interface between Au(001) and Hf-terminated SrHfO3(010) / ML-r2SCAN+rVV10 with HSE06 band edges / n-type SBH: 3.12 eV